crystal & space group & functional & magnetic moment [Bohr magnetons per atom] \\
\hline
CaTa$_3$As$_3$ & R3m, No. 160 & ML-r2SCAN+rVV10 & 0.000 \\